ML-r²SCAN+rVV10 predicts that amorphous B0.6Si0.4OxNy (N/(N+O) = 0.44) (remark: a learned potential made the glass) has a volumetric mass density of 2.19 g/cc.